Machine-learning estimates, not calculations

Compound & Symmetry & System & Functional & Remark & Result \\
\hline
monoclinic InGaZnO4 & P2/m, monoclinic & interstitial hydrogen atom adjacent to germanium at the zinc position, an ordered alloy & surrogate HSE06 & shallow levels aren't counted & (+/3+) thermodynamic transition level above the valence band edge 2.91 eV \\
4H-SiC & - & interstitial vanadium atom adjacent to scandium at the silicon position & surrogate HSE06 & - & pairing energy for (Sc(Si)–vanadium(i))[2+] formed from Sc(Si)[-] + vanadium(i)[3+] (positive means attraction) 2.07 eV \\
wurtzite BeO & P6_3mc, hexagonal & interstitial nickel atom adjacent to silver at the beryllium position & surrogate HSE06 & - & pairing energy for (Ag(Be)–Ni(i))[0] formed from Ag(Be)[-] + Ni(i)[+] (positive means attraction) 1.37 eV \\
zinc-blende GaP & F-43m & Si on Ga's site next to interstitial Be & ML-estimated HSE06 & - & pairing energy for (Si(Ga)–Be(i))[3+] formed from Si(Ga)[+] + Be(i)[2+] (positive means attraction) -0.87 eV \\
InP & - & phosphorus-on-indium antisite adjacent to germanium at the indium position & ML-predicted HSE06 & - & pairing energy for p-type limit, EF = Ev (positive means attraction) -0.54 eV \\
bixbyite Sc2O3 & - & Hf(i) migration, 4+ charge state & estimated r²SCAN & - & migration barrier 2.26 eV \\
CdTe & F-43m & Se migration by the interstitial mechanism, zinc-blende, charge -2 & estimated r²SCAN & - & migration barrier 1.01 eV \\
fluorite-type CaF2 & - & Ta(i) migration, 5+ charge state & ML-estimated r²SCAN & - & migration barrier 3.34 eV \\
α-quartz SiO2 & P3_221, trigonal & gallium at the silicon position adjacent to arsenic at the oxygen position & ML-predicted HSE06 & - & pairing energy for neutral defects (positive means attraction) 3.47 eV \\
GaN & - & interstitial carbon atom adjacent to carbon at the gallium position & ML-HSE06 & shallow levels aren't counted & (+/2+) thermodynamic transition level above the valence band edge 1.22 eV \\
monoclinic ZrO2 & - & interstitial nitrogen atom adjacent to tantalum at the zirconium position & ML-estimated HSE06 & shallow levels aren't counted & (0/2+) thermodynamic transition level above the valence band edge 2.29 eV \\
rutile SnO2 & P42/mnm & As on Sn's site next to Y on Sn's site & estimated HSE06 & shallow levels aren't counted & (+/2+) thermodynamic transition level above the valence band edge 0.01 eV \\
ZnTe & - & vacancy-assisted diffusion of substitutional tin on zinc sites, neutral charge state & surrogate r²SCAN & - & migration barrier 1.51 eV \\
bixbyite In2O3 & - & vacancy-assisted diffusion of substitutional rhenium on indium sites, 1+ charge state & ML-r²SCAN & - & migration barrier 3.33 eV \\
sinoite (Si2N2O) & - & niobium at the silicon position adjacent to lithium at the silicon position & surrogate HSE06 & - & pairing energy for (Li(Si)–Nb(Si))[4-] formed from Li(Si)[3-] + Nb(Si)[-] (positive means attraction) -1.36 eV \\
tungstenite (WS2) & P6_3/mmc, hexagonal & interstitial sodium atom adjacent to an interstitial copper atom & ML-estimated HSE06 & shallow levels aren't counted & (0/+) thermodynamic transition level below the conduction band edge 0.64 eV \\
GaAs & - & interstitial manganese atom adjacent to an interstitial lithium atom & ML-HSE06 & - & pairing energy for (Li(i)–Mn(i))[+] formed from Li(i)[+] + Mn(i)[0] (positive means attraction) 0.18 eV \\
diamond cubic Si & Fd-3m & interstitial Cu next to interstitial H & ML-predicted HSE06 & shallow levels aren't counted & (0/2+) thermodynamic transition level above the valence band edge 0.04 eV \\
AlN & - & sodium at the aluminum position adjacent to chlorine at the nitrogen position & surrogate HSE06 & - & pairing energy for (Cl(N)–Na(Al))[2+] formed from Cl(N)[2+] + Na(Al)[0] (positive means attraction) 1.19 eV \\
rutile GeO2 & - & Bi(i) migration, 1+ charge state & ML-estimated HSE06 & - & migration barrier 0.93 eV \\
monoclinic HfO2 & P21/c & Nb on Hf's site next to Ta on Hf's site & surrogate HSE06 & - & pairing energy for EF = Ev + Eg/2 (positive means attraction) -0.15 eV \\
tetragonal HfSiO4 & I4_1/amd, tetragonal & interstitial copper atom adjacent to gallium at the silicon position & surrogate HSE06 & - & pairing energy for EF = Ev + Eg/2 (positive means attraction) 0.74 eV \\
bulk 2H-WSe2 & - & Sb(i) migration, 1- charge state & surrogate HSE06 & - & migration barrier 1.04 eV \\
zinc blende BAs & - & vacancy-assisted diffusion of substitutional niobium on boron sites, 1+ charge state & ML-predicted r²SCAN & - & migration barrier 3.98 eV \\
beta-Ga2O3 & - & tantalum at the gallium position adjacent to lanthanum at the gallium position & surrogate HSE06 & - & pairing energy for (La(Ga)–Ta(Ga))[2+] formed from La(Ga)[0] + Ta(Ga)[2+] (positive means attraction) 0.2 eV \\
Y2O3 & Ia-3 & Hf migration by the vacancy mechanism, bixbyite, on Y's site, paired with a vacancy of Y, charge -2 & ML-estimated r²SCAN & - & migration barrier 3.19 eV \\
ceria (CeO2) & - & beryllium at the cerium position adjacent to arsenic at the cerium position & ML-predicted HSE06 & - & pairing energy for (As(Ce)–Be(Ce))[+] formed from As(Ce)[+] + Be(Ce)[0] (positive means attraction) 0.92 eV \\
ZnO & - & selenium at the oxygen position adjacent to aluminum at the zinc position & surrogate HSE06 & - & pairing energy for (Al(Zn)–Se(O))[+] formed from Al(Zn)[+] + Se(O)[0] (positive means attraction) -0.19 eV \\
ZnSe & - & interstitial chromium atom adjacent to chlorine at the selenium position & estimated HSE06 & shallow levels aren't counted & (+/2+) thermodynamic transition level above the valence band edge 1.09 eV \\
WC-type TaN & - & vacancy-assisted diffusion of substitutional tin on tantalum sites & ML-estimated r²SCAN & - & migration barrier 3.61 eV \\
tetragonal SrTiO3 & I4/mcm, tetragonal & interstitial beryllium atom adjacent to aluminum at the strontium position & ML-estimated HSE06 & - & pairing energy for (Al(Sr)–Be(i))[3+] formed from Al(Sr)[+] + Be(i)[2+] (positive means attraction) 0.47 eV \\
zinc blende ZnS & - & Zr(i) migration, 3+ charge state & estimated r²SCAN & - & migration barrier 1.45 eV \\